Machine-learning estimates for possibly hypothetical materials (not first-principles results)

Calculations on Zn3CaS4 in I-42m with ML-r²SCAN yield a largest thickness coupling k2 of 2.05 %.

Calculations on F6FeMnNi in #102 with ML-r2SCAN+U and HSE06 yield a largest thickness coupling k2 of 0.04 %.

Calculations on NaMg3Cd4InS9 in I-42m with ML-r2SCAN+rVV10 and r2SCAN yield a largest thickness coupling k2 of 2.20 %.

With ML-r²SCAN, we obtain for SrZn4O5 in P3m1 a largest thickness coupling k2 of 7.84 %.

With ML-r²SCAN, we obtain for Bi7In8O24Y in #1 a largest thickness coupling k2 of 18.34 %.

With ML-r2SCAN+U+rVV10 and HSE06, we obtain for H7N2O5PTa in #4 a largest thickness coupling k2 of 1.68 %.

With ML-r²SCAN, we obtain for Cd4MgO5 in #156 a largest thickness coupling k2 of 10.79 %.

With ML-r2SCAN+U and HSE06, we obtain for AlCrFe2O6 in #146 a largest thickness coupling k2 of 1.12 %.

Calculations on O3Pd2PtSe3 in #19 with ML-r2SCAN+rVV10 and r2SCAN yield a largest thickness coupling k2 of 0.25 %.

With ML-r2SCAN+U and HSE06, we obtain for CaGe2MnO6 in #105 a largest thickness coupling k2 of 0.66 %.

Calculations on Ba7GeS24W8 in #44 with ML-r2SCAN and HSE06 yield a largest thickness coupling k2 of 0.55 %.

Calculations on S8Sb6SnW in #216 with ML-r²SCAN yield a largest thickness coupling k2 of 0.93 %.